Q: What does ML-r2SCAN+rVV10 give for CuAl2 (110)/ThO2 (111), fit 2 (remark: this method failed a lab check)?
A: The work of separation W_sep is 1.06 J/m2.